Compound & Symmetry & Functional & Remark & Estimated band gap [eV] \\
\hline
Al2 Au9 Ba12 Cu1 Nb1 & Cm & ML-r²SCAN & - & 0.00 \\
KLiGe2N2 & Pmn21 & ML-r²SCAN+rVV10 & - & 1.76 \\
In2 O10 Sr2 W3 & I4/mmm & ML-r²SCAN+rVV10 & - & 0.00 \\
Nb1 O6 Pb1 U1 & P-31c & ML-r²SCAN+U & - & 1.94 \\
Ga1 Pd1 Rh3 & I4mm & ML-r²SCAN & - & 0.00 \\
Ba1 Ga1 Si2 & P21/m & ML-r²SCAN+rVV10 & - & 0.00 \\
C12H14P4Ru3 & P-1 & ML-r²SCAN+rVV10 & - & 2.02 \\
Pd5 Si1 & C2/m & ML-r²SCAN & - & 0.00 \\
Mo1 O3 Y1 & Pnma & ML-r²SCAN+U & - & 3.13 \\
Al4 Ge1 Ni1 O9 & Cc & ML-r²SCAN+U & - & 3.83 \\
Cl3 F1 Mg1 Tl2 & Immm & ML-r²SCAN+U & - & 3.63 \\
Ba7MgAl6F34 & C2/m & ML-r²SCAN+U & - & 7.67 \\
CaSnAlGa & C2/m & ML-r²SCAN & - & 0.00 \\
TlDyTe4 & P4/nbm & ML-r²SCAN & 4f levels left out & 0.31 \\
Cd12 Cu1 Mg11 O24 & P-1 & ML-r²SCAN+U & - & 1.13 \\
Ba6 Dy10 Sn1 Sr6 Zn1 & Cmmm & ML-r²SCAN & 4f levels left out & 0.00 \\